compound	space group	functional	result
Rh3CuLaNa3Ba	Amm2, #38	ML-DFT (r2SCAN)	plasma frequency 2.33 eV
titanium silicide (Ti3Si2)	P4/mbm, #127	ML-DFT (r2SCAN)	plasma frequency 3.35 eV
Y2AlZn7Au6	Pmmn	ML-DFT (r2SCAN)	plasma frequency 4.72 eV
Fe2Al3 intermetallic	I4/mmm, #139	ML-DFT (r2SCAN)	plasma frequency 2.99 eV
La2Co2In2C	C2/m	ML-DFT (r2SCAN)	plasma frequency 2.15 eV
zirconium gold carbide (Zr3AuC2)	Amm2, #38	ML-DFT (r2SCAN)	plasma frequency 3.31 eV
zirconium aluminum vanadium boride (Zr3Al4VB16)	P2/m, #10	ML-r2SCAN, from the Fermi surface	mean plasma frequency 3.55 eV
TaGe2Pd2Se7	Pnma, #62	ML-r2SCAN+rVV10	plasma frequency 1.85 eV
Ba3La3SnPb3S9	P21/m	ML-r2SCAN+rVV10	plasma frequency 1.86 eV
Ir2Ag2CuZn2O10	C2/m, #12	ML-DFT (r2SCAN)	plasma frequency 1.18 eV
Mg3Ag6Sn11Ir12 intermetallic	Immm, #71	ML-DFT (r2SCAN)	plasma frequency 2.98 eV
Ba4SrAl5Sn intermetallic	P-6m2, #187	ML-DFT (r2SCAN)	plasma frequency 2.14 eV
ZrTaIr	Fddd	ML-DFT (r2SCAN)	plasma frequency 2.79 eV
YV7Co7Rh2Au15	P4mm	ML-DFT (r2SCAN)	plasma frequency 2.85 eV
CaY2Mg2Al7	R-3m	ML-DFT (r2SCAN)	plasma frequency 3.96 eV
Ta2Mn2Mo2IrW3	Cmmm	ML-DFT (r2SCAN)	plasma frequency 3.62 eV
MgSc3Al16Cu2 intermetallic	I422, #97	ML-DFT (r2SCAN)	plasma frequency 4.16 eV
ZrVFe4 intermetallic	F-43m, #216	ML-DFT (r2SCAN)	plasma frequency 3.52 eV
Y2Co5Zn5	Pmmm	ML-DFT (r2SCAN)	plasma frequency 3.70 eV
Ba2Mg5In5 intermetallic	Pmmm, #47	ML-DFT (r2SCAN)	plasma frequency 4.41 eV
lanthanum aluminum bismuth antimonide (La2Al2BiSb7)	R3, #146	ML-DFT (r2SCAN)	plasma frequency 1.84 eV
dysprosium protactinium nickel boride (Dy3PaNi4B16)	I-4m2, #119	ML-DFT (r2SCAN)	plasma energy in r2SCAN 2.43 eV
Hf2Al2V5Ga2	C2/c	ML-DFT (r2SCAN)	plasma energy in r2SCAN 1.70 eV
Zr4YPd5	P4/mmm	ML-DFT (r2SCAN)	plasma frequency 4.95 eV
lanthanum silicide (La3Si2)	Immm, #71	ML-DFT (r2SCAN)	plasma frequency 2.42 eV
Ta4ZnGa intermetallic	P4/mcc, #124	ML-DFT (r2SCAN)	plasma frequency 3.57 eV
YMgZnIn intermetallic	F-43m, #216	ML-DFT (r2SCAN)	plasma frequency 4.32 eV
Rh5GeSi2	Pbam, #55	ML-DFT (r2SCAN)	plasma frequency 2.57 eV
barium cadmium tin telluride (Ba4CdSnTe10)	P4mm, #99	ML-r2SCAN+rVV10	plasma frequency 3.68 eV
NiCd2VCa2P2	Cm, #8	ML-DFT (r2SCAN)	plasma frequency 2.31 eV
Ba2Ir3Zn	Fmmm	ML-DFT (r2SCAN)	plasma frequency 2.65 eV
Ca6As2H	P21/c	ML-DFT (r2SCAN)	plasma frequency 1.25 eV